Output of a DFT surrogate for known or invented materials.

| formula | functional | remark | static dielectric constant |
|---|---|---|---|
| a-Ta$_{21.7}$Na$_{5.7}$Nb$_{4.5}$O$_{68.2}$ | ML-r2SCAN meta-GGA | a learned potential made the glass | 18.3 |
| amorphous Bi71B22Ta7 oxide | ML-r2SCAN meta-GGA | a learned potential made the glass | 23.7 |
| amorphous Ta71Hf15Al14 oxide | ML-r2SCAN meta-GGA | a learned potential made the glass | 16.3 |
| amorphous Li31H55C14 at 2.160 g/cm³ | ML-r2SCAN meta-GGA | a learned potential made the glass | 8.5 |
| a-Hf$_{19.6}$Zr$_{6.5}$Al$_{5.8}$Ti$_{2.4}$O$_{65.7}$ | ML-r2SCAN meta-GGA | a learned potential made the glass | 18.9 |
| a-Zn$_{18.2}$Mg$_{15.1}$Sn$_{11.1}$O$_{55.6}$ | ML-r2SCAN meta-GGA | a learned potential made the glass | 12.9 |
| a-Si$_{12}$Nb$_{10.5}$W$_{5.7}$In$_{1.8}$O$_{70}$ | ML-r2SCAN meta-GGA | a learned potential made the glass | 9.1 |
| amorphous Al43Hf24Ta18Sc15 oxide | ML-r2SCAN meta-GGA | a learned potential made the glass | 14.8 |